These calculated values have been blurred a little, so none is exact

approximate HSE06 gives the Ge<sub>La</sub>-Ge<sub>La</sub> complex in hexagonal lanthanum oxide [P-3m1, no. 164] (remark: some electrons of Ge_La–Ge_La(-4) may be the host's own; Ge_La–Ge_La(-4) may not be converged; the host may rearrange around Ge_La–Ge_La(-4)) a charge-state transition level (−4/−2) referenced to the VBM of 4.81 eV.

approximate HSE06 gives the As<sub>Si</sub>-N<sub>O</sub> complex in alpha-quartz silica [P3<sub>2</sub>21, no. 154] (remark: the host may rearrange around As_Si–N_O(-2)) an association energy (As<sub>Si</sub><sup>-1</sup> + N<sub>O</sub><sup>-1</sup> -> (As<sub>Si</sub>-N<sub>O</sub>)<sup>-2</sup>, positive if bound) of -0.19 eV.

approximate HSE06 predicts that Ge on Ga's site next to Li on Ga's site in wurtzite GaN [P63mc] has a charge-state transition level (0/+1) referenced to the VBM of 0.21 eV.

approximate HSE06 gives Li on Mg's site next to Na on Mg's site in MgO [Fm-3m] an association energy (neutral pair from neutral constituents, positive if bound) of 0.81 eV.

approximate r²SCAN predicts that diffusion of interstitial tantalum in β-gallium oxide (charge state +5) (remark: In r2SCAN a form with the displaced host atom further from the guest, or the host further rearranged, lies up to 0.3 eV below the lowest compact form; The r2SCAN search in 240 sites also met a path whose top is at only about 1.6 eV) has an energy barrier for migration along [0 1 0] of 2.11 eV.

approximate HSE06 predicts that the Vac<sub>Ca</sub>-Vac<sub>F</sub> complex in fluorite calcium fluoride has a charge-state transition level (−1/0) under the CBM of 8.22 eV.

approximate HSE06 gives the Ga<sub>Si</sub>-Fe<sub>i</sub> complex in silicon an association energy (Ga<sub>Si</sub><sup>-1</sup> + Fe<sub>i</sub><sup>+1</sup> + h⁺ -> (Ga<sub>Si</sub>-Fe<sub>i</sub>)<sup>+1</sup>, positive if bound) of 0.52 eV.

approximate HSE06 gives the C<sub>Si</sub>-Cl<sub>C</sub> complex in 4H-silicon carbide (remark: C_Si–Cl_C(-1) can rearrange into a lower defect; C_Si–Cl_C can rearrange into a lower defect) a charge-state transition level (−1/0) referenced to the VBM of 2.87 eV.

approximate HSE06 gives the H<sub>i</sub>-N<sub>i</sub> complex in aluminum nitride an association energy (H<sub>i</sub><sup>+1</sup> + N<sub>i</sub><sup>+1</sup> -> (H<sub>i</sub>-N<sub>i</sub>)<sup>+2</sup>, positive if bound) of -0.52 eV.

approximate HSE06 gives Ta on Hf's site next to Y on Hf's site in monoclinic HfO2 [P21/c] an association energy (neutral pair from neutral constituents, positive if bound) of 4.33 eV.

approximate r²SCAN gives the tin–vacancy pair moving on the titanium sublattice in hcp titanium a migration barrier within the (0 0 1) plane of 1.02 eV.

approximate r²SCAN gives the cobalt–vacancy pair moving on the nickel sublattice in orthorhombic nickel monosilicide an energy barrier for migration along [0 1 0] of 2.48 eV.

approximate HSE06 gives the C<sub>O</sub>-Ge<sub>Al</sub> complex in α-alumina [R-3c, no. 167] a charge-state transition level (−1/0) under the CBM of 3.59 eV.

approximate HSE06 predicts that the Be<sub>B</sub>-Vac<sub>As</sub> complex in cubic boron arsenide [F-43m, no. 216] (remark: Be_B–v_As(-1) can rearrange into a lower defect; Be_B–v_As can rearrange into a lower defect; v_As(0) can rearrange into a lower defect) has an association energy (Be<sub>B</sub><sup>-1</sup> + Vac<sub>As</sub><sup>0</sup> -> (Be<sub>B</sub>-Vac<sub>As</sub>)<sup>-1</sup>, positive if bound) of 0.93 eV.

approximate HSE06 predicts that the Na<sub>Zn</sub>-Vac<sub>Zn</sub> complex in zinc blende ZnS (remark: the host may rearrange around Na_Zn–v_Zn(0); Na_Zn–v_Zn can rearrange into a lower defect; the host may rearrange around v_Zn(+1)) has an association energy (Fermi energy at the valence band edge, positive if bound) of 1.16 eV.

approximate HSE06 gives the F<sub>O</sub>-N<sub>O</sub> complex in cubic scandium oxide [Ia-3, no. 206] an association energy (F<sub>O</sub><sup>+1</sup> + N<sub>O</sub><sup>+1</sup> -> (F<sub>O</sub>-N<sub>O</sub>)<sup>+2</sup>, positive if bound) of -0.06 eV.

approximate r²SCAN gives C migration by the interstitial mechanism in Au [Fm-3m] (fcc) a ΔE<sub>m</sub> for 3D migration of 0.3 eV.

approximate HSE06 predicts that the Mg<sub>B</sub>-Vac<sub>B</sub> complex in hexagonal boron nitride (remark: Mg_B–v_B(-4) may not be converged; Mg_B–v_B can rearrange into a lower defect; v_B(-3) may not be converged; v_B can rearrange into a lower defect) has an association energy (Fermi energy at the conduction band edge, positive if bound) of 0.44 eV.

approximate HSE06 gives the N<sub>S</sub>-Ta<sub>W</sub> complex in 2H-tungsten disulfide an association energy (N<sub>S</sub><sup>0</sup> + Ta<sub>W</sub><sup>-1</sup> + h⁺ -> (N<sub>S</sub>-Ta<sub>W</sub>)<sup>0</sup>, positive if bound) of 0.16 eV.

approximate HSE06 predicts that the Hf<sub>In</sub>-Vac<sub>Ga</sub> complex in IGZO [P2/m, no. 10] (modeled as an ordered alloy) (remark: Hf_In–v_Ga can rearrange into a lower defect) has a charge-state transition level (−2/−1) under the CBM of 1.5 eV.

approximate r²SCAN predicts that the fluorine–vacancy pair moving on the oxygen sublattice in tetragonal zirconia (charge state +3) (remark: The guest and the vacancy have formal charges of one sign, so they may repel, and be kept together only by the definition) has a migration barrier within the (0 0 1) plane of 0.51 eV.

approximate HSE06 gives the Zr<sub>In</sub>-O<sub>i</sub> complex in bixbyite indium oxide an association energy (Zr<sub>In</sub><sup>+1</sup> + O<sub>i</sub><sup>0</sup> -> (Zr<sub>In</sub>-O<sub>i</sub>)<sup>+1</sup>, positive if bound) of 0.58 eV.

approximate r²SCAN gives diffusion of interstitial nickel in orthorhombic disilicon dinitride oxide (charge state 0) an energy barrier for migration along [0 0 1] of 0.62 eV.

approximate r²SCAN predicts that diffusion of interstitial oxygen in iridium has a ΔE<sub>m</sub> for 3D migration of 2.76 eV.

approximate r²SCAN gives Be migration by the vacancy mechanism in ZnO [P63mc] (wurtzite, on Zn's site, paired with a vacancy of Zn, charge -2) a ΔE<sub>m</sub> for 3D migration of 1.55 eV.

approximate HSE06 gives the Zn<sub>Sn</sub>-H<sub>i</sub> complex in cassiterite (tin dioxide) (remark: the host may rearrange around Zn_Sn–H_i(+1)) a charge-state transition level (0/+1) referenced to the VBM of 0.17 eV.

approximate HSE06 predicts that the Ga<sub>Hf</sub>-N<sub>O</sub> complex in ordered Hf<sub>0.5</sub>Zr<sub>0.5</sub>O<sub>2</sub> [Pc, no. 7] (modeled as an ordered alloy) has an association energy (Ga<sub>Hf</sub><sup>-1</sup> + N<sub>O</sub><sup>-1</sup> -> (Ga<sub>Hf</sub>-N<sub>O</sub>)<sup>-2</sup>, positive if bound) of -0.03 eV.

approximate HSE06 predicts that the As<sub>Ga</sub>-Zn<sub>Ga</sub> complex in gallium arsenide has an association energy (As<sub>Ga</sub><sup>+2</sup> + Zn<sub>Ga</sub><sup>-1</sup> -> (As<sub>Ga</sub>-Zn<sub>Ga</sub>)<sup>+1</sup>, positive if bound) of 0.76 eV.

approximate HSE06 gives Ge on Si's site next to O on N's site in beta-Si3N4 [P63/m] a charge-state transition level (−1/+1) referenced to the VBM of 2.6 eV.

approximate HSE06 gives the Al<sub>Y</sub>-Ca<sub>Y</sub> complex in bixbyite yttrium oxide an association energy (Al<sub>Y</sub><sup>0</sup> + Ca<sub>Y</sub><sup>-1</sup> -> (Al<sub>Y</sub>-Ca<sub>Y</sub>)<sup>-1</sup>, positive if bound) of 0.54 eV.

approximate HSE06 gives Ga on Si's site next to Sn on Ge's site in zinc-blende SiGe [F-43m] (an ordered alloy) (remark: Sn_Ge(0) can rearrange into a lower defect) an association energy (Ga<sub>Si</sub><sup>-1</sup> + Sn<sub>Ge</sub><sup>0</sup> -> (Ga<sub>Si</sub>-Sn<sub>Ge</sub>)<sup>-1</sup>, positive if bound) of -0.07 eV.

approximate HSE06 predicts that Sb on Ge's site next to a vacancy of Ge in rutile GeO2 [P42/mnm] (remark: v_Ge can rearrange into a lower defect) has an association energy (Sb<sub>Ge</sub><sup>+1</sup> + Vac<sub>Ge</sub><sup>-3</sup> -> (Sb<sub>Ge</sub>-Vac<sub>Ge</sub>)<sup>-2</sup>, positive if bound) of 1.47 eV.